Crystal & Symmetry & Case & Theory & Result \\
\hline
tetragonal Ba2Cu3NdO6 & P4/mmm & 300 K & ML-DFT (r2SCAN) & lattice thermal conductivity without isotope scattering 3.7 W m-1 K-1 \\
BaCoNpO$_6$ & C2 & at T = 300 K & ML-r²SCAN+U & lattice thermal conductivity without isotope scattering 3.08 W m-1 K-1 \\
YGa$_6$Po$_3$Se$_{14}$ & P$\bar{1}$ & at T = 300 K & ML-r²SCAN+rVV10 & lattice thermal conductivity without isotope scattering 1.07 W m-1 K-1 \\
In$_4$TiRu(BO$_3$)$_6$ & P$\bar{1}$ & - & ML-DFT (r2SCAN) & isotopically pure average lattice thermal conductivity at room temperature (r2SCAN, BTE) 9.1 W m-1 K-1 \\
NaAl$_2$AgTe$_4$ & I$\bar{4}$2d & - & ML-DFT (r2SCAN) & isotopically pure average lattice thermal conductivity at room temperature (r2SCAN, BTE) 0.94 W m-1 K-1 \\
Li$_2$CaMo$_7$Se$_9$S & P$\bar{3}$m1 & temperature: 300 & ML-r²SCAN+rVV10 & isotopically pure average lattice thermal conductivity at room temperature (r2SCAN, BTE) 1.66 W m-1 K-1 \\
calcium tantalum oxynitride & Pmc2$_1$ & at T = 300 K & ML-DFT (r2SCAN) & lattice thermal conductivity without isotope scattering 4.3 W m-1 K-1 \\
Ag$_2$AlBTe$_4$ & I$\bar{4}$ & - & ML-DFT (r2SCAN) & isotopically pure average lattice thermal conductivity at room temperature (r2SCAN, BTE) 1.35 W m-1 K-1 \\
BiInS$_3$ & Pnma & - & ML-r²SCAN+rVV10 & isotopically pure average lattice thermal conductivity at room temperature (r2SCAN, BTE) 1.61 W m-1 K-1 \\
Tb2O2Se & P-3m1 & at 300 K & ML-DFT (r2SCAN) & lattice thermal conductivity without isotope scattering 15.7 W m-1 K-1 \\
Cu$_2$MnGeS$_4$ & I$\bar{4}$2m & at T = 300 K & ML-DFT (r2SCAN) & lattice thermal conductivity without isotope scattering 6.6 W m-1 K-1 \\
K$_3$NaHf$_2$S$_6$ & C2/m & - & ML-DFT (r2SCAN) & isotopically pure average lattice thermal conductivity at room temperature (r2SCAN, BTE) 2.37 W m-1 K-1 \\
BaTa$_2$Nb$_2$O$_{11}$ & I$\bar{4}$ & at T = 300 K & ML-DFT (r2SCAN) & lattice thermal conductivity without isotope scattering 1.83 W m-1 K-1 \\
Zn$_4$P$_6$N$_{12}$Se & I$\bar{4}$3m & at T = 300 K & ML-DFT (r2SCAN) & lattice thermal conductivity without isotope scattering 27.0 W m-1 K-1 \\
Ca3Sc2NbNi6O25 & C2/m & at 300 K & ML-r²SCAN+U & lattice thermal conductivity without isotope scattering 5.6 W m-1 K-1 \\
C$_5$H$_9$N$_3$O & P2$_1$/c & - & ML-r²SCAN+rVV10 & isotopically pure average lattice thermal conductivity at room temperature (r2SCAN, BTE) 1.93 W m-1 K-1 \\